Au(001) in contact with BaSO₄(001) by ML-r²SCAN+rVV10 with HSE06 band edges -> electron barrier height 4.77 eV
tetragonal ZnRh₂Sb (I4/mmm, #139) by ML-DFT-r2SCAN -> unscreened plasma frequency 5.74 eV
a-Si₅₀N₃₇C₉H₄ (ρ = 2.353 g/cm³) by ML-r²SCAN+rVV10 (remark: a learned potential made the glass) -> E-modulus 157 GPa
orthorhombic ScFe₃S₆ (Pna2₁, #33) by ML-DFT-r2SCAN -> bulk modulus B0 57 GPa